Learned estimates of DFT results for real and hypothetical materials

When a-Ti14.8Ta11.8Mg7.1O66.3 is calculated with ML-r2SCAN+rVV10 (remark: a learned potential made the glass), the tensile modulus is 109 GPa.
When a-Ta23Ti4Sr3.7O69.3 is calculated with ML-r2SCAN+rVV10 (remark: a learned potential made the glass), the tensile modulus is 88 GPa.
When amorphous Ti79Cu21 oxide is calculated with ML-r2SCAN+rVV10 (remark: a learned potential made the glass), the tensile modulus is 116 GPa.
When a-Si25.4Sr11.9O62.7 is calculated with ML-r2SCAN+rVV10 (remark: a learned potential made the glass), the tensile modulus is 62 GPa.
We ran ML-r2SCAN+rVV10 on a-Hf21.2Nb10.4O68.4 (remark: a learned potential made the glass) and found that its tensile modulus is 123 GPa.
When amorphous As6Te94 is calculated with ML-r2SCAN+rVV10 (remark: a learned potential made the glass), the tensile modulus is 18.9 GPa.
When a-Si17.1Al14.3Zr4.3O64.3 is calculated with ML-r2SCAN+rVV10 (remark: a learned potential made the glass), the tensile modulus is 91 GPa.
When amorphous As40Ge12Ti30S18 is calculated with ML-r2SCAN+rVV10 (remark: a learned potential made the glass), the tensile modulus is 66 GPa.
We ran ML-r2SCAN+rVV10 on amorphous As51Ge27Hf22 (remark: a learned potential made the glass) and found that its tensile modulus is 67 GPa.
When amorphous C62H38 at 2.692 g/cm³ is calculated with ML-r2SCAN+rVV10 (remark: a learned potential made the glass), the tensile modulus is 507 GPa.
When a-SnGeSbTe (atomic ratio Sn:Ge:Sb:Te = 11:41:8:40) is calculated with ML-r2SCAN+rVV10 (remark: a learned potential made the glass), the tensile modulus is 33.9 GPa.
We ran ML-DFT-r2SCAN on amorphous WTaB alloy (atomic ratio W:Ta:B = 42:29:29) (remark: a learned potential made the glass; the modulus is about 15% above a fully relaxed glass's) and found that its tensile modulus is 268 GPa.